{"compound": "a-Hf0.9Al0.1O1.19N0.51/GaN insulator-semiconductor interface", "method": "ML-r2SCAN with hybrid band edges", "remark": "a learned potential made the glass; this method failed a lab check", "conduction band offset (barrier for electrons) [eV]": 1.17}
{"compound": "a-ScTaO4/4H-SiC insulator-semiconductor interface", "method": "ML-r2SCAN with hybrid band edges", "remark": "a learned potential made the glass; this method failed a lab check", "conduction band offset (barrier for electrons) [eV]": 0.43}
{"compound": "a-HfZnO4/InGaAs2 insulator-semiconductor interface", "method": "ML-r2SCAN with hybrid band edges", "remark": "a learned potential made the glass; this method failed a lab check", "conduction band offset (barrier for electrons) [eV]": 2.20}
{"compound": "a-Sn0.6Zr0.4O2/GaAs insulator-semiconductor interface", "method": "ML-r2SCAN with hybrid band edges", "remark": "a learned potential made the glass; this method failed a lab check", "conduction band offset (barrier for electrons) [eV]": -0.17}